Rough figures, taken from calculations and perturbed at random

Compound & Symmetry & System & Functional & Remark & Result \\
\hline
alpha-Al$_2$O$_3$ & R$\bar{3}$c & Cl$_{O}$-Zr$_{Al}$ complex & approximate HSE06 & - & donor level (+/0) below E$_c$ 1.16 eV \\
wurtzite GaN & P6$_3$mc & As$_{N}$-Cd$_{Ga}$ complex & approximate HSE06 & As_N–Cd_Ga(+3) can rearrange into a lower defect; As_N–Cd_Ga can rearrange into a lower defect & transition level (3+/+) below E$_c$ 2.01 eV \\
w-AlN & - & B$_{Al}$-C$_{N}$ complex & approximate HSE06 & B_Al–C_N(+3) has rearranged away from the named sites & triple donor level (3+/2+) below E$_c$ 4.52 eV \\
monoclinic ordered Hf$_{0.5}$Zr$_{0.5}$O$_2$ & Pc & Ga$_{Hf}$-N$_{O}$ complex, modeled as an ordered alloy & approximate HSE06 & Ga_Hf–N_O(+6) may not be converged; Ga_Hf–N_O(+4) has rearranged away from the named sites & transition level (6+/4+) below E$_c$ 5.29 eV \\
beta-Ga$_2$O$_3$ & C2/m & In$_{Ga}$-Li$_{Ga}$ complex & approximate HSE06 & - & acceptor level (0/−) below E$_c$ 3.03 eV \\
bixbyite In$_2$O$_3$ & - & F$_{O}$-N$_{O}$ complex & approximate HSE06 & F_O–N_O(+5) may not be converged & transition level (5+/4+) below E$_c$ 2.61 eV \\
baddeleyite (ZrO$_2$) & - & Mg$_{Zr}$-Y$_{Zr}$ complex & approximate HSE06 & - & acceptor level (0/−) below E$_c$ 4.07 eV \\
orthorhombic HfO$_2$ & Pca2$_1$ & Mg$_{Hf}$-N$_{O}$ complex & approximate HSE06 & the host may rearrange around Mg_Hf–N_O(0) & transition level (2+/0) below E$_c$ 4.11 eV \\
4H-SiC & - & Cl$_{C}$-Sc$_{Si}$ complex & approximate HSE06 & - & donor level (+/0) below E$_c$ 0.06 eV \\
cubic C & Fd$\bar{3}$m & Al$_{C}$-N$_{C}$ complex & approximate HSE06 & - & donor level (+/0) below E$_c$ 5.5 eV \\
ZrSiO4 & I41/amd & F on O's site next to Y on Zr's site & approximate HSE06 & - & donor level (+/0) below E$_c$ 6.99 eV \\
zinc-blende GaP & F$\bar{4}$3m & Mg$_{Ga}$-O$_{P}$ complex & approximate HSE06 & - & double acceptor level (−/2−) below E$_c$ 0.38 eV \\